Estimated by a model fitted to DFT

At the ML-predicted r²SCAN+rVV10 level, Ta₃B₂(100) [P4/mbm]/NiSb₂(010) [Pnnm] shows a work of separation of 2.9 J/m².